{"formula": "a-Ti0.9Ba0.1O1.9/GaN interface", "xc": "ML-r2SCAN with hybrid band edges", "remark": "a learned potential made the glass; this method failed a lab check", "electron injection barrier [eV]": 0.83}
{"formula": "a-Hf0.7Ga0.3O1.85/MoS2 monolayer interface", "xc": "ML-r2SCAN with hybrid band edges", "remark": "a learned potential made the glass; this method failed a lab check", "electron injection barrier [eV]": 1.93}
{"formula": "amorphous Zr0.6Ge0.4O2 on Si", "xc": "ML-r2SCAN with hybrid band edges", "remark": "a learned potential made the glass; this method failed a lab check", "electron injection barrier [eV]": 1.20}
{"formula": "a-Hf0.7Nb0.3O1.84N0.2/InGaAs2 interface", "xc": "ML-r2SCAN with hybrid band edges", "remark": "a learned potential made the glass; this method failed a lab check", "electron injection barrier [eV]": 1.87}
{"formula": "a-Al0.6Ta0.4O1.9/MoSe2 monolayer interface", "xc": "ML-r2SCAN with hybrid band edges", "remark": "a learned potential made the glass; this method failed a lab check", "electron injection barrier [eV]": 1.28}
{"formula": "a-PAlO4/GaN interface", "xc": "ML-r2SCAN with hybrid band edges", "remark": "a learned potential made the glass; this method failed a lab check", "electron injection barrier [eV]": 4.20}
{"formula": "amorphous Y0.9Al0.1O1.5 on Ge", "xc": "ML-r2SCAN with hybrid band edges", "remark": "a learned potential made the glass; this method failed a lab check", "electron injection barrier [eV]": 2.58}
{"formula": "amorphous ErPrO3 on GaN", "xc": "ML-r2SCAN with hybrid band edges", "remark": "a learned potential made the glass; this method failed a lab check; 4f levels left out", "electron injection barrier [eV]": 1.42}
{"formula": "amorphous Dy2Nd2O5 on 4H-SiC", "xc": "ML-r2SCAN with hybrid band edges", "remark": "a learned potential made the glass; this method failed a lab check; 4f levels left out", "electron injection barrier [eV]": -0.36}
{"formula": "a-Zn0.6Ho0.4O1.2/InAlAs2 interface", "xc": "ML-r2SCAN with hybrid band edges", "remark": "a learned potential made the glass; this method failed a lab check; 4f levels left out", "electron injection barrier [eV]": 0.31}
{"formula": "a-Hf0.8Si0.2O1.2/GaN interface", "xc": "ML-r2SCAN with hybrid band edges", "remark": "a learned potential made the glass; this method failed a lab check", "electron injection barrier [eV]": 1.89}
{"formula": "amorphous Al0.8Y0.2O0.91N0.39 on GaN", "xc": "ML-r2SCAN with hybrid band edges", "remark": "a learned potential made the glass; this method failed a lab check", "electron injection barrier [eV]": 1.71}
{"formula": "a-P0.9Al0.1O2.4/GaN interface", "xc": "ML-r2SCAN with hybrid band edges", "remark": "a learned potential made the glass; this method failed a lab check", "electron injection barrier [eV]": 4.86}
{"formula": "a-Sr0.6Hf0.4O1.02N0.25/GaN interface", "xc": "ML-r2SCAN with hybrid band edges", "remark": "a learned potential made the glass; this method failed a lab check", "electron injection barrier [eV]": 1.34}
{"formula": "a-Ca0.5Tm0.5O1.71N0.19/GaAs interface", "xc": "ML-r2SCAN with hybrid band edges", "remark": "a learned potential made the glass; this method failed a lab check; 4f levels left out", "electron injection barrier [eV]": 1.76}
{"formula": "a-Si0.7Ca0.3O1.7/WS2 monolayer interface", "xc": "ML-r2SCAN with hybrid band edges", "remark": "a learned potential made the glass; this method failed a lab check", "electron injection barrier [eV]": 2.61}
{"formula": "a-Al0.8Zn0.2O1.4/Ge interface", "xc": "ML-r2SCAN with hybrid band edges", "remark": "a learned potential made the glass; this method failed a lab check", "electron injection barrier [eV]": 2.19}
{"formula": "a-Ta0.6Al0.4O2.1/Si interface", "xc": "ML-r2SCAN with hybrid band edges", "remark": "a learned potential made the glass; this method failed a lab check", "electron injection barrier [eV]": 0.85}
{"formula": "a-Si0.8Ta0.2O2.1/3C-SiC interface", "xc": "ML-r2SCAN with hybrid band edges", "remark": "a learned potential made the glass; this method failed a lab check", "electron injection barrier [eV]": 2.67}
{"formula": "a-Al0.5Zr0.5O1.07N0.46/4H-SiC interface", "xc": "ML-r2SCAN with hybrid band edges", "remark": "a learned potential made the glass; this method failed a lab check", "electron injection barrier [eV]": 0.15}
{"formula": "a-Ti0.9Hf0.1O2/GaN interface", "xc": "ML-r2SCAN with hybrid band edges", "remark": "a learned potential made the glass; this method failed a lab check", "electron injection barrier [eV]": 0.65}
{"formula": "a-Ho0.7Zr0.3O1.2N0.3/4H-SiC interface", "xc": "ML-r2SCAN with hybrid band edges", "remark": "a learned potential made the glass; this method failed a lab check; 4f levels left out", "electron injection barrier [eV]": -0.05}
{"formula": "a-Ta0.8Ge0.2O2.06N0.23/AlGaAs2 interface", "xc": "ML-r2SCAN with hybrid band edges", "remark": "a learned potential made the glass; this method failed a lab check", "electron injection barrier [eV]": 0.36}
{"formula": "a-Al0.9Si0.1O1.13P0.28/GaN interface", "xc": "ML-r2SCAN with hybrid band edges", "remark": "a learned potential made the glass; this method failed a lab check", "electron injection barrier [eV]": 2.67}